Ba2VNdO6 (space group I4/mmm) was studied in ML-r2SCAN+U shifted to the HSE06 gap, where its E_onset (direct absorption, α = 10/μm) equals 3.60 eV.
Within ML-r2SCAN shifted to the HSE06 gap, Co₃In₂Sc₅O₁₅ (space group No. 62) is found to have an E_onset (direct absorption, α = 10/μm) of 4.12 eV.
Within ML-r2SCAN shifted to the HSE06 gap, Be₃YSr₂O₆ (space group No. 123) is found to have an E_onset (direct absorption, α = 10/μm) of 2.36 eV.
Within ML-r2SCAN+rVV10 shifted to the HSE06 gap, AcLaS₄ (space group No. 8) is found to have an E_onset (direct absorption, α = 10/μm) of 3.69 eV.
Within ML-r2SCAN+rVV10 shifted to the HSE06 gap, InHg₂CsSe₄ (space group No. 121) is found to have an E_onset (direct absorption, α = 10/μm) of 2.49 eV.
Within ML-r2SCAN shifted to the HSE06 gap, Si₃GeC₄ (space group No. 186) is found to have an E_onset (direct absorption, α = 10/μm) of 4.87 eV.
Within ML-r2SCAN+rVV10 shifted to the HSE06 gap, Sr₂As₂O₆ (space group No. 148) is found to have an E_onset (direct absorption, α = 10/μm) of 4.93 eV.
Within ML-r2SCAN+rVV10 shifted to the HSE06 gap, Li2Hf3Te7 (space group R3) is found to have an E_onset (direct absorption, α = 10/μm) of 1.64 eV.
Within ML-r2SCAN+U shifted to the HSE06 gap, V₃Ca₂O₉ (space group No. 9) is found to have an E_onset (direct absorption, α = 10/μm) of 4.37 eV.
Within ML-r2SCAN shifted to the HSE06 gap, V₂AcGdO₈ (space group No. 119) is found to have an E_onset (direct absorption, α = 10/μm) of 5.25 eV.
AlFrBr₄ (space group No. 2) was studied in ML-r2SCAN+rVV10 shifted to the HSE06 gap, where its E_onset (direct absorption, α = 10/μm) equals 6.44 eV.
GeBr₄ (space group No. 217) was studied in ML-r2SCAN shifted to the HSE06 gap + spin-orbit coupling, where its E_onset (direct absorption, α = 10/μm) equals 4.23 eV.
Rb2CuZn2O4 (space group C2/m) was studied in ML-r2SCAN shifted to the HSE06 gap, where its E_onset (direct absorption, α = 10/μm) equals 3.72 eV.
C16H14N2OS (space group P21) was studied in ML-r2SCAN+rVV10 shifted to the HSE06 gap, where its E_onset (direct absorption, α = 10/μm) equals 3.87 eV.
WTiCaO₆ (space group No. 163) was studied in ML-r2SCAN+U shifted to the HSE06 gap, where its E_onset (direct absorption, α = 10/μm) equals 4.93 eV.
BaSrBiAsO6 (space group P-1) was studied in ML-r2SCAN shifted to the HSE06 gap, where its E_onset (direct absorption, α = 10/μm) equals 4.25 eV.